# Machine-learning estimates for possibly hypothetical materials (not calculations)

With ML-r2SCAN+rVV10 with HSE06 band edges, we obtain for the R-3 MgPSe3 (0001)/R-3m La2GeI2 (0001) heterojunction a valence band offset of the film with respect to the substrate of -1.44 eV.
Calculations on the R-3m SrZrN2 (10-14)/F-43m InP (100) heterojunction with ML-r2SCAN+rVV10 with HSE06 band edges yield a valence band offset of the film with respect to the substrate of -0.21 eV.
Calculations on the P-421m BaTe3 (001)/Pm-3m BaZrO3 (100) heterojunction with ML-r2SCAN+rVV10 with HSE06 band edges yield a valence band offset of the film with respect to the substrate of 0.24 eV.
Calculations on the P213 RuGe (110)/P3221 SiO2 (01-11) heterojunction with ML-r2SCAN+rVV10 with HSE06 band edges yield a valence band offset of the film with respect to the substrate of 3.94 eV.